ML-r²SCAN with HSE06 band edges gives Sc3CoC4 on c-BN(001) (remark: this method failed a lab check) an electron barrier of 3.14 eV.
ML-r²SCAN with HSE06 band edges gives the InGaP2(001)–PtCoO2 interface (remark: this method failed a lab check) an electron barrier of 0.76 eV.
ML-r²SCAN with HSE06 band edges gives the diamond(100)–Pd2Ga interface (remark: this method failed a lab check) an electron barrier of 4.48 eV.
ML-r²SCAN with HSE06 band edges gives the CdZnTe2(001)–Ru2P interface (remark: this method failed a lab check) an electron barrier of 0.82 eV.
ML-r²SCAN with HSE06 band edges gives Er2Pt on GaN(000-1) (remark: this method failed a lab check; 4f levels left out) an electron barrier of 0.43 eV.
ML-r²SCAN with HSE06 band edges predicts that the Ge(110)–Ni interface (remark: this method failed a lab check) has an electron barrier of 0.57 eV.
ML-r²SCAN with HSE06 band edges predicts that the Ge(100)–LaPd5 interface (remark: this method failed a lab check) has an electron barrier of 0.58 eV.
ML-r²SCAN with HSE06 band edges predicts that the AlGaAs2(110)–Ti2Ga interface (remark: this method failed a lab check) has an electron barrier of 0.68 eV.
ML-r²SCAN with HSE06 band edges predicts that the Ge(110)–RhGa interface (remark: this method failed a lab check) has an electron barrier of 0.56 eV.
ML-r²SCAN with HSE06 band edges predicts that the CdS(000-1)–V2Ga5 interface (remark: this method failed a lab check) has an electron barrier of 0.18 eV.
ML-r²SCAN with HSE06 band edges predicts that V5Si3 on 3C-SiC(110) (remark: this method failed a lab check) has an electron barrier of 0.45 eV.
ML-r²SCAN with HSE06 band edges gives Gd3Si5 on GaP(001) (remark: this method failed a lab check; 4f levels left out) an electron barrier of 0.93 eV.
ML-r²SCAN with HSE06 band edges predicts that the CdS(0001)–Gd5Si3 interface (remark: this method failed a lab check; 4f levels left out) has an electron barrier of -0.37 eV.
ML-r²SCAN with HSE06 band edges predicts that the H-terminated diamond(111)–Yb3Ge5 interface (remark: this method failed a lab check) has an electron barrier of 4.00 eV.
ML-r²SCAN with HSE06 band edges predicts that La3S4 on Si(001), with segregated As (remark: this method failed a lab check) has an electron barrier of 0.15 eV.
ML-r²SCAN with HSE06 band edges gives the GaN(0001)–ScNi2Ga interface (remark: this method failed a lab check) an electron barrier of 0.92 eV.